ML-DFT (r2SCAN) predicts that the (010) BaAl2ZrO6 surface in Pbcn has a γ_surf of 1.09 J/m^2.